Rough figures, taken from calculations and perturbed at random

formula & system & method & transition level for 0/-1 relative to the VBM [eV] \\
\hline
monoclinic ZrO2 & N on O's site next to a vacancy of O & approximate HSE06 & 4.18 \\